* La7Al (No. 225), (111) surface plane: ML-r2SCAN meta-GGA work function 3.08 eV
* ScFe4Cr3 (P4/mmm), (104) surface: ML-r2SCAN meta-GGA work function 4.19 eV